Predictions of a model fitted to DFT for real and hypothetical materials.

two-layer BaSeO$_3$(H$_2$O) slab by ML-r²SCAN+rVV10 (remark: this method failed a lab check) -> separation energy per unit area 0.33 J m-2
two-layer MnI$_2$O$_6$ slab by ML-r²SCAN+rVV10 (remark: this method failed a lab check) -> separation energy per unit area 0.73 J m-2
bilayer BaBi2Te4 by ML-r²SCAN+rVV10 (remark: this method failed a lab check) -> separation energy per unit area 0.29 J m-2
two-layer NbCoTe$_4$ slab by ML-r²SCAN+rVV10 (remark: this method failed a lab check) -> separation energy per unit area 0.36 J m-2